Machine-learning estimates, not calculations

Formula, Space group, System, Theory, Remark, Triple acceptor level (2−/3−) below E_c [eV]
monoclinic ZrO2, P21/c, Fe on Zr's site next to Y on Zr's site, ML-HSE06, shallow levels aren't counted, 1.62